Q: What does ML-DFT (r2SCAN) give for Al2SiO5 (space group Cmc2_1, orthorhombic)?
A: The enthalpy of formation is -3.2 eV per atom.

Task: estimate the ML-hybrid DFT (HSE06) result for the RbCdBr3 (10-10) surface (space group P6_3/mmc, hexagonal) (from the bulk band edges).
Answer: ionization potential (IP) 6.6 eV

Task: estimate the ML-HSE06 + SOC result for the Ge0.90625Si0.09375–In0.875Al0.125As0.0625P0.9375 heterointerface on Ge(110) (remark: this method failed a lab check).
Answer: CBO (In0.875Al0.125As0.0625P0.9375 relative to Si0.09375Ge0.90625) 0.1 eV

Q: What does ML-r2SCAN, quasi-harmonic to first order give for Ni2ZnSi2 (space group P-3m1, trigonal)?
A: The mean linear thermal expansion coefficient at 300 K from r2SCAN is 11 10⁻⁶/K.

Q: What does ML-r2SCAN+rVV10 with HSE06 band edges give for RbN3(100)/NdGaO3(100) (remark: 4f levels left out)?
A: The VBO (RbN3 relative to NdGaO3) is 0.5 eV.

Q: What does ML-r2SCAN+rVV10 give for a Tm(10-11)/GeAsSe(001) stack (remark: this method failed a lab check)?
A: The W_sep is 3.2 J m⁻².

Task: estimate the ML-DFT (r2SCAN) result for Sn in dilute solid solution in bcc Nb.
Answer: heat of solution ΔH_sol from the pure element -0.8 eV

Q: What does ML-r2SCAN on a learned potential's paths give for Sr migration by the interstitial mechanism in Sr3Ge2O7 (space group I4/mmm) (charge: 2, path: the easiest)?
A: The activation energy for migration is 1.3 eV.

Task: estimate the ML-DFT (r2SCAN) result for the S17Pd12 (100) surface (space group I422, tetragonal).
Answer: workfunction 5.5 eV

Q: What does ML-DFT (r2SCAN) give for Y in dilute solid solution in body-centered cubic W?
A: The heat of solution ΔH_sol from the pure element is 2.5 eV.

Task: estimate the ML-r2SCAN+rVV10 result for amorphous Al34Sc30Hf18Ta18 oxide (remark: a learned potential made the glass).
Answer: modulus of elasticity 135 GPa

Q: What does ML-r2SCAN+rVV10 give for a δ-NbN(100)/NaMgF3(010) stack (remark: this method failed a lab check)?
A: The W_sep is 0.9 J m⁻².

Q: What does ML-r2SCAN with HSE06's shift give for a-Hf0.49Sr0.22Si0.18Zr0.11O1.024N0.504 (remark: a learned potential made the glass; this method failed a lab check)?
A: The estimated Tauc bandgap Eg is 3.8 eV.

Task: estimate the ML-r2SCAN+rVV10 with HSE06 band edges result for hexagonal CdSe(0001)A/LiO(10-12).
Answer: VBO (CdSe relative to LiO) 1.0 eV

Task: estimate the ML-DFT (r2SCAN) result for Ta4AuN2 (space group Cmcm).
Answer: plasma frequency ωp 3.3 eV

Q: What does ML-r2SCAN with HSE06 band edges give for Al on Ge's site in MgGa2GeN4 (space group I-42m) (remark: further charges may be stable)?
A: The acceptor level (0/1−) above Ev is 0.7 eV.

Task: estimate the ML-r2SCAN+D3 result for a-Si24As22Se29S25 (at.%) (remark: a learned potential made the glass).
Answer: formation energy per atom -0.3 eV per atom

Task: estimate the ML-r2SCAN+rVV10 result for bilayer Ta2PtS6 (remark: this method failed a lab check).
Answer: work of separation W_sep 0.34 J m⁻²

Task: estimate the ML-DFT (r2SCAN) result for the (010) surface of RbZn2(HAsO4)(AsO4) (space group P-1).
Answer: surface energy per unit area 0.4 J m⁻²

Task: estimate the ML-r2SCAN+D3 result for a-Ge32As18Se50 (at.%) (remark: a learned potential made the glass).
Answer: estimated gap without tail states 1.5 eV

Q: What does ML-r2SCAN+U give for Y2Mn6NiO10 (space group Cmm2, orthorhombic)?
A: The compression modulus is 138 GPa.

Task: estimate the ML-r2SCAN with HSE06 band edges result for the Vac_Zn defect in Zn2SnO4 (space group C2/c, monoclinic) (growth conditions most conducive to defect formation) (remark: further charges may be stable).
Answer: formation energy for EF in the middle of the band gap 3.7 eV

Q: What does ML-r2SCAN+rVV10 give for a-Hf0.9La0.1O1.016N0.623 (remark: a learned potential made the glass)?
A: The formation energy per atom is -2.9 eV per atom.

Q: What does ML-r2SCAN+D3 give for a-Ga15Ge27Se58 (at.%) (remark: a learned potential made the glass)?
A: The formation energy per atom is -0.3 eV per atom.

Q: What does ML-DFT (r2SCAN) give for Zn2SnGeO5 (space group P2_1, monoclinic)?
A: The compression modulus is 59 GPa.

Q: What does ML-DFT (r2SCAN) give for Mo6FeRh3N2 (space group P2_1, monoclinic)?
A: The plasma frequency ωp is 1.8 eV.

Task: estimate the ML-hybrid DFT (HSE06) result for the Cu2MnHfS4 (102) surface (space group Pm, monoclinic) (from the bulk band edges).
Answer: ionization potential (IP) 5.8 eV

Task: estimate the ML-DFT (r2SCAN) result for CuNpSe2 (space group C2/m).
Answer: mh* 1.1 m0

Task: estimate the ML-DFT (r2SCAN) result for the (121) surface of Al3Se (space group Pnma).
Answer: workfunction 4.1 eV

Task: estimate the ML-r2SCAN with HSE06's shift result for a-(HfO2)0.632(Nb2O5)0.149(BaO)0.218 (remark: a learned potential made the glass; this method failed a lab check).
Answer: estimated Tauc bandgap Eg 4.6 eV

Q: What does ML-r2SCAN with HSE06 band edges give for the Si_Li defect in LiY2ZrON3 (space group R3m, rhombohedral) (growth conditions most conducive to defect formation) (remark: further charges may be stable)?
A: The formation energy for EF in the middle of the band gap is 0.3 eV.

Task: estimate the ML-r2SCAN+rVV10 result for a-Si0.53Ca0.38Y0.09O0.63N0.63 (remark: a learned potential made the glass).
Answer: formation energy per atom -2.3 eV per atom